Estimated by a model fitted to DFT

According to surrogate DFT-HSE06, Al on O's site next to interstitial Li in alpha-Al2O3 (R-3c) has a binding energy (positive if they attract) (between neutral defects) of 4.39 eV.